In place of calculations or measurements, all entries below give a machine-learned model's estimate of what the named method would yield. Some random noise has been added.

In the estimated r²SCAN description of an interface between BaSi and Si (100) containing a single W interstitial (remark: an idealized interface), the segregation energy (final minus initial energy as the dopant leaves the semiconductor interior for the best interface site) is -1.52 eV.
Turning to an extra Li atom between lattice sites where Zn (hcp) meets Si (100) (remark: an idealized interface), the estimated r²SCAN interfacial segregation energy (energy at the preferred interface site, taking the semiconductor interior as zero) amounts to -1.1 eV.
Using estimated r²SCAN, we find that the dopant segregation energy (positive if the dopant prefers the semiconductor interior to every interface site) for a single Al atom replacing Ge sitting between the ZrGe (FeB type) film and the Ge (100) surface (remark: an idealized interface) is -0.67 eV.
If estimated r²SCAN is used for the H interstitial at an interface site in the Nb3Pt/Si (100) stack (remark: an idealized interface), the resulting interface segregation energy is -1.6 eV.
This section concerns the Sc_i defect located at the Ge (100)/YPd3 boundary (remark: an idealized interface), whose interfacial dopant segregation energy in estimated r²SCAN is about -1.0 eV.
For reference, the estimated r²SCAN segregation energy (minimum dopant energy over interface sites minus its energy within the semiconductor) for an interstitial Al atom where Ti3Pt5 meets Si (111) (remark: an idealized interface) is -2.97 eV.
With exchange and correlation described by estimated r²SCAN, the minimum segregation energy (interface minus semiconductor interior, at the most favourable site) for the Ir (fcc)/Si (100) heterointerface hosting substitutional As (remark: an idealized interface) is -0.9 eV.
Estimated r²SCAN | Ti at an interstitial site at the plane of contact between a-Sc0.9Hf0.1O1.55 and Si (100) (remark: an idealized interface; a learned potential made the glass) | interface segregation energy (referenced to the dopant inside the semiconductor, negative if the best interface site attracts it) | about -1.3 eV
What does estimated r²SCAN give for the interfacial segregation energy of a single Ag interstitial at an interface site in the Bi/Si (100) stack (remark: an idealized interface)? -1.67 eV.
The estimated r²SCAN prediction for the segregation energy (best interface site versus semiconductor bulk, negative values favour pile-up) of Bi on the Si sublattice where RuO2 meets Si (100) (remark: an idealized interface) is -1.42 eV.
Q: What is the estimated r²SCAN interfacial dopant segregation energy for one F atom in an interstitial position where a-SiO2 meets SiGe3 (001) (remark: an idealized interface; a learned potential made the glass)? A: about -0.92 eV.
If you need the segregation energy for W on Si (111) with an extra Al atom between lattice sites at the interface (remark: an idealized interface), estimated r²SCAN gives about -2.2 eV.
Estimated r²SCAN predicts the segregation energy for Te on the Ge sublattice at the Ge (100) face beneath a layer of a-Lu0.8Nb0.2O1.7 (remark: an idealized interface; a learned potential made the glass) to be -0.54 eV.
Here the interfacial segregation energy for the PtGe/Si (100) heterointerface hosting one In atom in place of a host Si atom (remark: an idealized interface) is given by estimated r²SCAN as about -1.3 eV.
